Machine-learning estimates, not calculations

## P-6m2 WC(10-10) on R-3 Ba2BiSbO6(10-14)
ML-estimated r2SCAN+rVV10 results
remark: this method failed a lab check: work of separation
work of separation: 1.57 J/m²

## P2_1/m Bi2In4S9(001)/Fm-3m SrF2(110) interface
ML-estimated r2SCAN+rVV10 results
work of separation: 0.75 J/m²

## Cmcm HfGe2(001)/I-42m Zr3GeO8(101) interface
ML-estimated r2SCAN+rVV10 results
remark: this method failed a lab check: work of separation
work of separation: 1.51 J/m²

## Pm-3n V3Si(110)/Fm-3m SrF2(110) interface
ML-estimated r2SCAN+rVV10 results
remark: this method failed a lab check: work of separation
work of separation: 1 J/m²